Values estimated by a neural network for possibly hypothetical materials:

Q: What does ML-DFT-r2SCAN give for C12 Rh5 Y8 [C2/m]?
A: The estimated band gap is 0.0 eV.

Task: estimate the ML-DFT-r2SCAN result for H1 Mg2 Ni2 [P4/mmm].
Answer: estimated band gap 0.0 eV

Q: What does ML-r2SCAN+U give for O4 Pu1 Rb2 [I4/mmm]?
A: The estimated band gap is 1.2 eV.

Task: estimate the ML-DFT-r2SCAN result for Ge2 Ru2 Y1 [I4/mmm].
Answer: estimated band gap 0.0 eV

Task: estimate the ML-r2SCAN+rVV10 result for Hf1 La1 Se3 [C2/m].
Answer: estimated band gap 0.0 eV

Q: What does ML-DFT-r2SCAN give for Ac2 Ba2 O9 Si2 [P2₁/c]?
A: The estimated band gap is 5.1 eV.

Q: What does ML-r2SCAN+U give for Co1 K2 O4 Rb1 [C2/m]?
A: The estimated band gap is 1.3 eV.

Q: What does ML-r2SCAN+U give for Ba3 Mo8 O24 Ra5 [C2/m]?
A: The estimated band gap is 0.8 eV.